Estimates from a network trained on simulations (not calculations)

Within ML-r²SCAN+U, CuIr2O2(PO4)2 (space group P2_1/c) is found to have an estimated band gap of 0.14 eV.